BiCdLi$_2$ (space group F-43m) by ML-r2SCAN+rVV10 → cohesive energy 2.1 eV/atom
Ge$_2$STa$_2$ (space group P4$_2$/mmc) by ML-DFT-r2SCAN → cohesive energy 5.7 eV/atom
Ra2OsO6 (space group Fm-3m) by ML-DFT-r2SCAN → cohesive energy 5.1 eV/atom
AuS$_4$YZr (space group Imm2) by ML-DFT-r2SCAN → cohesive energy 5.2 eV/atom
YSiNiSn2Pd (space group R3m) by ML-DFT-r2SCAN → cohesive energy 4.6 eV/atom
AuCa$_4$Zn (space group P4/mmm) by ML-DFT-r2SCAN → cohesive energy 2.6 eV/atom
Cr$_3$NRh (space group Pm-3m) by ML-DFT-r2SCAN → cohesive energy 4.5 eV/atom
Be$_{10}$Ge$_3$Se$_{16}$ (space group P-43n) by ML-r2SCAN+rVV10 → cohesive energy 4.0 eV/atom
Ba4Ga8Ir2Pd3Rh3 (space group P1) by ML-DFT-r2SCAN → cohesive energy 4.4 eV/atom
TiCo6Al (space group C2/m) by ML-DFT-r2SCAN → cohesive energy 4.8 eV/atom
NP$_2$Sc$_6$Te$_3$ (space group C2/m) by ML-DFT-r2SCAN → cohesive energy 5.1 eV/atom
InSbSeZn (space group R3m) by ML-DFT-r2SCAN → cohesive energy 2.7 eV/atom
SnTe$_2$Zn (space group R3m) by ML-r2SCAN+rVV10 → cohesive energy 2.8 eV/atom
CoLiSnTi (space group F-43m) by ML-DFT-r2SCAN → cohesive energy 3.9 eV/atom
AlY$_6$Zn$_5$ (space group Cmmm) by ML-DFT-r2SCAN → cohesive energy 3.3 eV/atom
Cl$_3$CsHg (space group C2/m) by ML-r2SCAN+rVV10 → cohesive energy 2.6 eV/atom
Ca2HfNi5Ru (space group Amm2) by ML-DFT-r2SCAN → cohesive energy 4.6 eV/atom
K$_5$N$_{20}$Nb$_5$Ti$_4$Zr$_6$ (space group P2$_1$/m) by ML-DFT-r2SCAN → cohesive energy 6.1 eV/atom
CeHf$_3$N$_4$ (space group R-3m) by ML-DFT-r2SCAN → cohesive energy 7.2 eV/atom
beryllium sulphide (BeS) (space group Pmmn) by ML-DFT-r2SCAN → cohesive energy 4.5 eV/atom
RbNa12Li2Br15 (space group P-421m) by ML-r2SCAN+rVV10 → cohesive energy 3.1 eV/atom
Mg$_3$O$_4$Zn (space group I4/mcm) by ML-DFT-r2SCAN → cohesive energy 4.9 eV/atom
Mg$_3$Ni$_9$O$_{14}$Te (space group P1) by ML-DFT-r2SCAN → cohesive energy 4.8 eV/atom
Ag$_2$CdS$_4$Sn (space group I-4) by ML-DFT-r2SCAN → cohesive energy 3.2 eV/atom
RhPtZn4Ge2 (space group P-6m2) by ML-DFT-r2SCAN → cohesive energy 3.4 eV/atom
Al$_2$Mo$_3$Nb$_3$ (space group Cmcm) by ML-DFT-r2SCAN → cohesive energy 5.7 eV/atom
Al$_7$Co$_9$ (space group Pm-3m) by ML-DFT-r2SCAN → cohesive energy 4.7 eV/atom
AlF$_{17}$Fe$_3$K$_2$Pd$_2$ (space group I4mm) by ML-DFT-r2SCAN → cohesive energy 4.3 eV/atom
La4Y7Al4Ga (space group P4/mmm) by ML-DFT-r2SCAN → cohesive energy 4.2 eV/atom
Na4CoNi2 (space group C2/m) by ML-DFT-r2SCAN → cohesive energy 2.4 eV/atom
Au$_2$F$_8$Sr (space group I-4) by ML-DFT-r2SCAN → cohesive energy 3.5 eV/atom
OInHfF6 (space group Fmmm) by ML-DFT-r2SCAN → cohesive energy 5.1 eV/atom